A fitted model's guesses for real and hypothetical materials

Calculations on a-SiO₂/(C,Ti)Ox/a-HfO₂ (C:Ti = 50:50 in the interlayer) with ML-r2SCAN meta-GGA (remark: a learned potential made the glass; this method failed a lab check; the HfO2 is largely crystalline) yield a threshold voltage shift ΔVth of -0.274 V.